Properties predicted by machine learning

When In6GeBi2 [P-62m] is calculated with ML-r2SCAN, the bulk modulus B is 43 GPa.
When TiBaPdMn [I-4m2] is calculated with ML-r2SCAN, the bulk modulus B is 45 GPa.
When Mn9Cr12Cu12Se2O4 [Ibam] is calculated with ML-r2SCAN, the bulk modulus B is 106 GPa.
When Ce2AlN [P63/mmc] is calculated with ML-r2SCAN, the bulk modulus B is 66 GPa.
When NaNb4Br11 [Pmma] is calculated with ML-r2SCAN+rVV10, the bulk modulus B is 24 GPa.
When ZrW2Si6 [C222] is calculated with ML-r2SCAN, the bulk modulus B is 196 GPa.
We ran ML-r2SCAN on Mg4Ga4Cu3Pt3 [C2/m] and found that its bulk modulus B is 105 GPa.
When TiGe(BO3)2 [C2/m] is calculated with ML-r2SCAN, the bulk modulus B is 94 GPa.
When BaRuCuZn [R3m] is calculated with ML-r2SCAN, the bulk modulus B is 58 GPa.
We ran ML-r2SCAN on Hf12Al3InGa2 [R-3m] and found that its bulk modulus B is 115 GPa.
When BiMnGeO5 [C2/c] is calculated with ML-r2SCAN+U, the bulk modulus B is 105 GPa.
We ran ML-r2SCAN on Y9Zn5Ga15Sn6 [I4] and found that its bulk modulus B is 72 GPa.
We ran ML-r2SCAN on HfMgGa [P-62m] and found that its bulk modulus B is 95 GPa.
We ran ML-r2SCAN on Eu2Pt4ZnCr3 [P-4m2] and found that its bulk modulus B is 112 GPa.
When Ra4La6Sc4GeSb6P2 [P3] is calculated with ML-r2SCAN+rVV10, the bulk modulus B is 48 GPa.
When LaCa2Al2 [P21/m] is calculated with ML-r2SCAN, the bulk modulus B is 34 GPa.
When PdInAl4 [I41/amd] is calculated with ML-r2SCAN, the bulk modulus B is 90 GPa.
We ran ML-r2SCAN on Bi5O2Se5 [Pm] and found that its bulk modulus B is 37 GPa.
We ran ML-r2SCAN+rVV10 on spinel Rb2Hg(CN)4 and found that its bulk modulus B is 15 GPa.
When ZrAgZn17 [R3m] is calculated with ML-r2SCAN, the bulk modulus B is 101 GPa.
When ordered Ba1.5Sr1.5ScN3 [P2/c] is calculated with ML-r2SCAN, the bulk modulus B is 62 GPa.
When GdYCF2 [P3m1] is calculated with ML-r2SCAN, the bulk modulus B is 121 GPa.
When Ba2GaReO6 [Fm-3m] is calculated with ML-r2SCAN, the bulk modulus B is 172 GPa.
We ran ML-r2SCAN+U on Ca3V2NiO9 [R-3c] and found that its bulk modulus B is 138 GPa.